Machine-learning estimates, not calculations

With surrogate HSE06, we obtain for N replacing a P atom next to substitutional Sn on the In sublattice in zinc-blende InP (F-43m) a neutral complex dissociation energy of 0 eV.

Calculations on the Mo-on-Ga substitution immediately neighbouring a vacant O site in β-Ga2O3 with ML-predicted HSE06 yield a binding energy (positive if they attract) (between neutral defects) of 0.4 eV.

Calculations on the La_Hf-Na_i pair in monoclinic HfO2 (P21/c) with ML-HSE06 yield a neutral binding energy of 5.14 eV.

With estimated HSE06, we obtain for a single Hf atom replacing Si as a nearest neighbour of substitutional As on the O site in alpha-quartz SiO2 a complex binding energy, As_O(-1) + Hf_Si(0) → As_O–Hf_Si(-1) of 0.42 eV.

With estimated HSE06, we obtain for a complex of substitutional S on the Si sublattice and a Fe atom at an interstitial site in diamond cubic Si (Fd-3m) a neutral-state association energy of 0.96 eV.

Calculations on the 1NN complex of one O atom in place of a host N atom with an interstitial Cl atom in wurtzite GaN (P63mc) with ML-HSE06 yield a Fermi-level-dependent binding energy at the conduction band's bottom of 1.3 eV.

With ML-HSE06, we obtain for the Be_Al substitutional defect directly beside the C-on-Al substitution in α-Al2O3 a binding energy of the complex formed via Be_Al(-1) + C_Al(0) → Be_Al–C_Al(-1) of 0.51 eV.

Calculations on Ta on the Zr sublattice immediately neighbouring W at a site normally held by Zr in monoclinic ZrO2 (P21/c) with ML-estimated HSE06 yield a fixed-charge binding energy for Ta_Zr(0) + W_Zr(-1) → Ta_Zr–W_Zr(-1) of 0.15 eV.

Calculations on O in place of one C atom next to interstitial Be in 4H-SiC with estimated HSE06 yield a fixed-charge binding energy (q = 0) of 1.34 eV.

With ML-predicted HSE06, we obtain for Mo occupying one In site directly beside substitutional Si on the In site in cubic In2O3 a neutral-state association energy of -0.07 eV.

With ML-estimated HSE06, we obtain for the Li-on-Be substitution next to interstitial C in wurtzite BeO a binding energy (positive if they attract) (Li_Be(-1) + C_i(-2) → Li_Be–C_i(-3)) of -0.76 eV.

With ML-HSE06, we obtain for a vacant Al site and substitutional P on the N site side by side in 2H-AlN a charge-neutral pair binding energy of 3.4 eV.

With estimated HSE06, we obtain for a nearest-neighbor pair of a Fe_W substitution and Be in place of one W atom in 2H-WSe2 (P63/mmc) a complex binding energy for total charge 0 of 0.46 eV.

With ML-estimated HSE06, we obtain for the O_C-Se_C complex in diamond (C) a binding energy of the +2 complex of 2.84 eV.

Calculations on a nearest-neighbor pair of a Na_Zr substitution and aluminum replacing a hafnium atom in Hf0.5Zr0.5O2 in hafnia's polar orthorhombic form, with Hf and Zr in alternate (001) planes with surrogate HSE06 yield a neutral-state association energy of 1.4 eV.

With ML-HSE06, we obtain for Si occupying one O site and Li at an interstitial site side by side in alpha-quartz GeO2 (P3121) a binding energy (Fermi level at the conduction band's bottom) of 1.57 eV.